Estimated by a model fitted to DFT

When the orthorhombic NiGe(001)/β-BaO2H2(001) interface is calculated with ML-predicted r²SCAN+rVV10 (remark: this method failed a lab check: work of separation), the separation work is 0.5 J/m^2. When the cubic CdF2(111)/cubic PbTe(100) interface is calculated with ML-predicted r²SCAN+rVV10, the separation work is 0.4 J/m^2. When the hexagonal CuScO2(11-22)/cubic Li2S(110) interface is calculated with ML-predicted r²SCAN+rVV10, the separation work is 1.2 J/m^2. When the orthorhombic TiGe2(001)/rhombohedral MgTiO3(0001) interface is calculated with ML-predicted r²SCAN+rVV10 (remark: this method failed a lab check: work of separation), the separation work is 1.1 J/m^2. We ran ML-predicted r²SCAN+rVV10 on C2/m In2Ge2O7(110) on R-3m Ba2NF(01-12) and found that its separation work is 1 J/m^2. We ran ML-predicted r²SCAN+rVV10 on Ag(111) on top of Ga2O3(0001) (corundum type) (remark: this method failed a lab check: a work of adhesion's change between two substrates) and found that its ideal work of separation (W_sep) is 1 J/m^2. We ran ML-predicted r²SCAN+rVV10 on the rock-salt InTe(110)/B2 HoMg(110) interface and found that its separation work is 1.9 J/m^2. When the L12 Ni3Si(111)/cubic GaSb(110) interface is calculated with ML-predicted r²SCAN+rVV10 (remark: this method failed a lab check: work of separation), the separation work is 1.9 J/m^2.